# Surrogate-model predictions

ML-r2SCAN with HSE06 band edges run on NbCr₂ deposited on GaAs(001) (remark: this method failed a lab check) finished: Schottky barrier to the conduction band = 0.6 eV
ML-r2SCAN with HSE06 band edges run on HfSn deposited on InAs(110) (remark: this method failed a lab check) finished: Schottky barrier to the conduction band = -0.6 eV
ML-r2SCAN with HSE06 band edges run on YCu5 on Si(111), with segregated As (remark: this method failed a lab check) finished: Schottky barrier to the conduction band = 0.3 eV
ML-r2SCAN with HSE06 band edges run on PtSn₄ deposited on AlN(0001̄) (remark: this method failed a lab check) finished: Schottky barrier to the conduction band = 2.9 eV
ML-r2SCAN with HSE06 band edges run on YGe deposited on ZnS(110) (remark: this method failed a lab check) finished: Schottky barrier to the conduction band = 1.0 eV
ML-r2SCAN with HSE06 band edges run on V₂B₃ deposited on ZnSe(110) (remark: this method failed a lab check) finished: Schottky barrier to the conduction band = 0.8 eV
ML-r2SCAN with HSE06 band edges run on CoAl deposited on AlN(101̄0) (remark: this method failed a lab check) finished: Schottky barrier to the conduction band = 2.6 eV
ML-r2SCAN with HSE06 band edges run on ScNiSi on AlP(001) (remark: this method failed a lab check) finished: Schottky barrier to the conduction band = 0.4 eV
ML-r2SCAN with HSE06 band edges run on AuCu₃ deposited on diamond(110) (remark: this method failed a lab check) finished: Schottky barrier to the conduction band = 4.0 eV
ML-r2SCAN with HSE06 band edges run on BaGe deposited on 4H-SiC(0001̄) (remark: this method failed a lab check) finished: Schottky barrier to the conduction band = 2.2 eV
ML-r2SCAN with HSE06 band edges run on CuAl₂ deposited on AlN(0001) (remark: this method failed a lab check) finished: Schottky barrier to the conduction band = 2.5 eV
ML-r2SCAN with HSE06 band edges run on ZrPd₃ deposited on ZnO(0001̄) (remark: this method failed a lab check) finished: Schottky barrier to the conduction band = 0.4 eV